These calculated values have been blurred a little, so none is exact

rutile SnO2, nearest-neighbor pair of a H atom at an interstitial site and Ta in place of one Sn atom by approximate HSE06 -> binding energy of the neutral pair -0.5 eV
β-Ga2O3, Ca_Ga-V_Ga pair by approximate HSE06 (remark: Ca_Ga–v_Ga(-3) may not be converged; Ca_Ga–v_Ga(-4) may not be converged; Ca_Ga–v_Ga can rearrange into a lower defect) -> energy of the -3/-4 transition above the valence band top 2.73 eV
Hf0.5Zr0.5O2 in hafnia's polar orthorhombic form, with Hf and Zr in alternate (001) planes, Mg on Hf's site next to Y on Hf's site by approximate HSE06 (remark: Mg_Hf–Y_Hf can rearrange into a lower defect; the host may rearrange around Mg_Hf(0)) -> defect-pair binding energy for Mg_Hf(0) + Y_Hf(-1) → Mg_Hf–Y_Hf(-1) 1 eV
baddeleyite (ZrO2), F_O substitution beside Cl replacing an O atom by approximate HSE06 -> reaction energy gain for Cl_O(0) + F_O(+1) → Cl_O–F_O(+1) 0.1 eV
β-Si3N4, B_Si-C_Si pair by approximate HSE06 -> transition level for -2/-3 relative to the VBM 5.3 eV
alpha-quartz SiO2, C on O's site next to Mg on Si's site by approximate HSE06 (remark: C_O–Mg_Si(-3) may not be converged) -> (-2/-3) level measured from the valence band maximum 6.51 eV
Sc2O3, Ta atom at an interstitial site, q = +2, bixbyite, unpaired electrons: 3 by approximate r2SCAN (remark: If the spin changes on the way, to 1 unpaired electrons, the barrier in r2SCAN could be as low as 2.02 eV; If the spin changes on the way, to 1 unpaired electrons, the barrier in HSE06 could be as low as 2.12 eV) -> long-range migration barrier (in all three dimensions) 2.17 eV
Cu2O (Pn-3m), substitutional Zn on the Cu sublattice by approximate HSE06 -> thermodynamic 0/-1 level above the valence band 1.95 eV
MgO (Fm-3m), V_Mg vacancy beside gallium on the magnesium site by approximate HSE06 -> pair binding energy (Ga_Mg(+1) + v_Mg(-1) → Ga_Mg–v_Mg(0)) 0.87 eV
wurtzite AlN (P63mc), complex of Be at an Al site and Zr in place of one Al atom by approximate HSE06 -> E_B (neutral) 4.01 eV
HfO2 (P21/c), As interstitial carrying total charge +3, monoclinic by approximate r2SCAN -> long-range migration barrier (along [1 0 1]) 3.29 eV
zinc-blende CdTe, complex of Ag substituting for Cd and P replacing a Te atom by approximate HSE06 (remark: the host may rearrange around Ag_Cd–P_Te(0)) -> E(+2/0) − E_VBM 0.43 eV
wurtzite GaN, C_N substitution beside Al on the Ga site by approximate HSE06 -> Fermi-level-dependent binding energy at the conduction band's bottom 0.11 eV
bixbyite In2O3, carbon replacing an oxygen atom next to a hydrogen interstitial by approximate HSE06 -> fixed-charge binding energy for C_O(+2) + H_i(+1) + 2 e⁻ → C_O–H_i(+1) 0.74 eV
rhombohedral LaAlO3, single N atom replacing O with N occupying one O site as its nearest neighbour by approximate HSE06 -> thermodynamic charge transition level (+2/+1) from the valence band 2.6 eV
SiC, +2 state of diffusing Ca interstitials, 4H by approximate r2SCAN -> diffusion barrier (within the (0 0 1) plane) 2.9 eV
C (Fd-3m), single Si atom replacing C next to Mg substituting for C by approximate HSE06 -> E_B (neutral) 2.69 eV
zinc-blende ZnTe, Cl in place of one Te atom beside Cl on the Te site by approximate HSE06 (remark: the host may rearrange around Cl_Te–Cl_Te(0); the host may rearrange around Cl_Te–Cl_Te(-2)) -> transition level above valence band (0/-2) 2.17 eV
zinc-blende InP (F-43m), N-on-P substitution immediately neighbouring N substituting for P by approximate HSE06 -> binding energy (positive if they attract) (between neutral defects) -0.02 eV
fluorite CaF2, nearest-neighbour configuration of substitutional Na on the Ca site and the O_F substitutional defect by approximate HSE06 (remark: the host may rearrange around Na_Ca–O_F(+1); the host may rearrange around O_F(+1)) -> defect-pair binding energy for Na_Ca(0) + O_F(+1) → Na_Ca–O_F(+1) 1.49 eV
silicon, nearest-neighbour configuration of a single Cl interstitial and C on the Si sublattice by approximate HSE06 (remark: the host may rearrange around C_Si–Cl_i(0)) -> (+1/0) level measured from the valence band maximum 0.72 eV
θ-Al2O3, interstitial H next to interstitial H by approximate HSE06 -> 0/-2 ionization level above the VBM 4.93 eV
bixbyite Y2O3, interstitial O as a nearest neighbour of an extra O atom between lattice sites by approximate HSE06 -> binding energy of the complex formed via O_i(+1) + O_i(+1) → O_i–O_i(+2) -0.25 eV
ZrSiO4 (I41/amd), Al_Si-P_Si pair by approximate HSE06 -> thermodynamic 0/-2 level above the valence band 5.56 eV